Approximate values from a learned model for possibly hypothetical materials (not simulated directly).

Within ML-r²SCAN, Mo2CoPt (Pmm2, #25) is found to have a shear modulus of 124 GPa.
Y7In3Ir2Pt2 (P312) was studied in ML-r²SCAN, where its shear modulus equals 29.0 GPa.